Surrogate-model predictions

formula, symmetry, system, functional, remark, result
monoclinic zirconia, -, La on the Zr site adjacent to an interstitial C atom, ML-HSE06, shallow levels aren't counted, (2-/1-) level relative to the valence band maximum 3.81 eV
θ-alumina, C2/m, "diffusion of the As_O-V_O complex, q = +1", ML-estimated r2SCAN, -, migration barrier 2.83 eV
monoclinic HfO2, P21/c, In on Hf's site next to a vacancy of Hf, estimated HSE06, -, "pairing energy (Fermi level at the host's own trapped hole's level, > 0 is attractive) 0.46 eV"
silicon-I, -, interstitial Co atom adjacent to an interstitial Mn atom, ML-estimated HSE06, -, "pairing energy (neutral defects, > 0 is attractive) 0.75 eV"